Machine-learning estimates, not calculations

We ran ML-predicted r2SCAN+rVV10 on rhombohedral PdCoO2(01-12) on hexagonal LiPd(10-11) and found that its interfacial work of separation is 2.35 J m-2.

When cubic CaF2(111) on cubic CuCl(111)A is calculated with ML-predicted r2SCAN+rVV10, the interfacial work of separation is 0.29 J m-2.

We ran ML-predicted r2SCAN+rVV10 on P6/mmm NbAu2(10-11) on P3121 BeF2(10-10) (remark: this method failed a lab check: work of separation) and found that its interfacial work of separation is 1.04 J m-2.

We ran ML-predicted r2SCAN+rVV10 on I-4 ZnAl2Te4(100) on F-43m TiNiSn(100) and found that its interfacial work of separation is 1.35 J m-2.

We ran ML-predicted r2SCAN+rVV10 on cubic BaMoO3(100) on face-centered cubic Ag(111) and found that its interfacial work of separation is 1.28 J m-2.

When cubic Cu3Au(100) on orthorhombic Ni2Si(001) is calculated with ML-predicted r2SCAN+rVV10, the interfacial work of separation is 3.47 J m-2.

When Im-3m Na(110) on Fm-3m ZrN(100) is calculated with ML-predicted r2SCAN+rVV10, the interfacial work of separation is 0.64 J m-2.

We ran ML-predicted r2SCAN+rVV10 on the interface between Zn(0001) and ReO3(110) (remark: this method has passed no lab check, and failed one on pairs that react) and found that its interfacial work of separation is 0.59 J m-2.

When tetragonal VNi3(001) on tetragonal Nb4N5(001) is calculated with ML-predicted r2SCAN+rVV10, the interfacial work of separation is 3.18 J m-2.

When rhombohedral SnSb2Te4(0001) on chalcopyrite CaGeN2(001) is calculated with ML-predicted r2SCAN+rVV10, the interfacial work of separation is 0.61 J m-2.

We ran ML-predicted r2SCAN+rVV10 on CsCl-type VTc(100) on cubic Rb2SnCl6(111) (remark: this method failed a lab check: work of separation) and found that its interfacial work of separation is 2.02 J m-2.

When the interface between Ca(111) and tungsten carbide-structured TaN(10−10) is calculated with ML-predicted r2SCAN+rVV10 (remark: this method has passed no lab check, and failed one on pairs that react), the interfacial work of separation is 2.25 J m-2.

We ran ML-predicted r2SCAN+rVV10 on cubic Ge(110) on tetragonal AgGaS2(103) and found that its interfacial work of separation is 1.36 J m-2.

When α-W(110) on orthorhombic ScGe(010) is calculated with ML-predicted r2SCAN+rVV10, the interfacial work of separation is 3.18 J m-2.

When Pnma NiGe(011) on R-3m SrUO4(01-12) is calculated with ML-predicted r2SCAN+rVV10 (remark: this method failed a lab check: work of separation), the interfacial work of separation is 1.17 J m-2.

We ran ML-predicted r2SCAN+rVV10 on the interface between Os(0001) and MoB(112) (remark: this method has passed no lab check, and failed one on pairs that react) and found that its interfacial work of separation is 5.32 J m-2.

We ran ML-predicted r2SCAN+rVV10 on orthorhombic ScSi(010) on cubic PdCu3(110) and found that its interfacial work of separation is 3.59 J m-2.

We ran ML-predicted r2SCAN+rVV10 on cubic CoSi2(111) on trigonal SiTe2(10-10) and found that its interfacial work of separation is 1.34 J m-2.

We ran ML-predicted r2SCAN+rVV10 on tetragonal Hf2Ge(112) on trigonal La2O3(0001) (remark: this method failed a lab check: work of separation) and found that its interfacial work of separation is 1.77 J m-2.

When tetragonal NbPd3(112) on face-centered cubic Ag(110) is calculated with ML-predicted r2SCAN+rVV10, the interfacial work of separation is 2.58 J m-2.

We ran ML-predicted r2SCAN+rVV10 on B2 PrHg(110) on cubic ZrRh3(110) and found that its interfacial work of separation is 3.78 J m-2.

When rhombohedral PdCoO2(01-15) on cubic GaSb(110) is calculated with ML-predicted r2SCAN+rVV10 (remark: this method failed a lab check: work of separation), the interfacial work of separation is 1.81 J m-2.

When cubic Ir(111) on orthorhombic PtSi(011) is calculated with ML-predicted r2SCAN+rVV10, the interfacial work of separation is 3.66 J m-2.

We ran ML-predicted r2SCAN+rVV10 on the interface between Ni(001) and LiGaO2(100) (remark: this method failed a lab check: a work of adhesion's change between two substrates) and found that its interfacial work of separation is 2.2 J m-2.

When face-centered cubic Pt(111) on cubic LuRh2(110) is calculated with ML-predicted r2SCAN+rVV10, the interfacial work of separation is 4.41 J m-2.

When orthorhombic perovskite NdRhO3(100) on monoclinic LaTaO4(100) is calculated with ML-predicted r2SCAN+rVV10, the interfacial work of separation is 1.62 J m-2.

When Pm-3m TlBr(100) on I41/a ZrGeO4(001) is calculated with ML-predicted r2SCAN+rVV10, the interfacial work of separation is 0.24 J m-2.

When inverse perovskite Ti3InN(100) on hexagonal TiSe(10-10) is calculated with ML-predicted r2SCAN+rVV10, the interfacial work of separation is 2.09 J m-2.

We ran ML-predicted r2SCAN+rVV10 on Ga(010) on ReB2(10−10) (rhenium diboride structure) (remark: this method has passed no lab check, and failed one on pairs that react) and found that its interfacial work of separation is 3.13 J m-2.

When hexagonal Zr(0001) on CsCl-type TbMg(100) is calculated with ML-predicted r2SCAN+rVV10, the interfacial work of separation is 2.67 J m-2.

We ran ML-predicted r2SCAN+rVV10 on hexagonal TaB2(0001) on tetragonal InGaAs2(100) [zincblende (110)] (remark: this method failed a lab check: work of separation) and found that its interfacial work of separation is 2.78 J m-2.

We ran ML-predicted r2SCAN+rVV10 on I41/amd Sn(101) on I-42m Cu2CdSnS4(103) (remark: this method failed a lab check: work of separation) and found that its interfacial work of separation is 0.92 J m-2.